Estimated by a model fitted to DFT

We ran ML-r2SCAN+rVV10 on the trigonal Er2O2Se(0001)/orthorhombic Rb2S3(110) interface and found that its work of separation is 0.34 J m⁻².
We ran ML-r2SCAN+rVV10 on the rhombohedral GaF3(0001)/trigonal CaCd2Sb2(10-11) interface and found that its work of separation is 1.44 J m⁻².
When the β-W(100)/tetragonal SrO2(001) interface is calculated with ML-r2SCAN+rVV10 (remark: this method failed a lab check: work of separation), the work of separation is 5.4 J m⁻².
We ran ML-r2SCAN+rVV10 on P63/mcm Hf5Al3N(0001) on Im-3m W(111) and found that its work of separation is 5.39 J m⁻².
We ran ML-r2SCAN+rVV10 on Pm-3m BaMoO3(100) on Pmc21 InGaN2(100) [wurtzite (11-20)] (remark: this method failed a lab check: work of separation) and found that its work of separation is 2.56 J m⁻².
When Imm2 Cu2GeTe3(010) on R-3m B6As(10-11) is calculated with ML-r2SCAN+rVV10 (remark: this method failed a lab check: work of separation), the work of separation is 1.39 J m⁻².
We ran ML-r2SCAN+rVV10 on the monoclinic Ni3Sn4(20-1)/fluorite-type PtIn2(111) interface and found that its work of separation is 1.61 J m⁻².
We ran ML-r2SCAN+rVV10 on the γ′-Cu3Al(100)/rhombohedral NaNO3(0001) interface (remark: this method failed a lab check: work of separation) and found that its work of separation is 1.17 J m⁻².
When the tetragonal InBi(001)/L12 HfIr3(100) interface is calculated with ML-r2SCAN+rVV10, the work of separation is 3 J m⁻².
When the tetragonal Zr3Si(100)/cubic PdCu3(110) interface is calculated with ML-r2SCAN+rVV10, the work of separation is 4.05 J m⁻².
When the Ti-terminated 211 MAX-type Ti2SC(0001)–TiAl(101) interface is calculated with ML-r2SCAN+rVV10 (remark: this method has passed no lab check, and failed one on pairs that react), the work of separation is 3.9 J m⁻².
When P63/mmc Ti2AlN(0001) on Pm-3m LaZn(111) is calculated with ML-r2SCAN+rVV10, the work of separation is 3.03 J m⁻².
When the tetragonal BaNb7O9(001)/hexagonal Cd(10-11) interface is calculated with ML-r2SCAN+rVV10, the work of separation is 0.85 J m⁻².
We ran ML-r2SCAN+rVV10 on the fcc Cu(111)/β-Ag2MoO4(111) interface (remark: this method failed a lab check: work of separation) and found that its work of separation is 1.19 J m⁻².
We ran ML-r2SCAN+rVV10 on the hexagonal Co(0001)/zinc-blende ZnTe(110) interface (remark: this method failed a lab check: work of separation) and found that its work of separation is 1.45 J m⁻².
When the orthorhombic IrSi(011)/α-Pt2Si(101) interface is calculated with ML-r2SCAN+rVV10, the work of separation is 2.55 J m⁻².